Estimates only: a machine-learned model predicted what each named method would give, and no value below is a calculation or measurement. Some random noise has been added.

With exchange and correlation described by ML-estimated HSE06, the binding energy (positive if they attract) (between neutral defects) for the ruthenium-tantalum pair (Ru_{Si}–Ta_{Si}) in Si-I is about 2.38 eV.
For a system consisting of the PdSi (MnP type)/Ge(100) interface with the W interstitial (remark: an idealized interface), the ML-estimated r²SCAN segregation energy (energy change on moving the dopant from inside the semiconductor to its most stable interface site) is -2.7 eV.
Note that the ML-estimated HSE06 E_b (neutral pair from neutral constituents, positive means attraction) for a complex of B at an interstitial site and F at an interstitial site in A-lanthanum sesquioxide is about 4.56 eV.
Modelling a Pd–Cl defect pair (Pd_Zr–Cl_O) in zircon (ZrSiO4) with ML-estimated HSE06, one finds that the Eb (neutral pair from neutral constituents, positive if bound) is 5.87 eV.
The ML-estimated HSE06 result for the sequential binding energy (energy with which the preformed neutral cluster holds one further neutral interstitial) of the B interstitial bound to a cluster of three Si substituted next to a vacancy in α-Ge is about 6.00 eV.
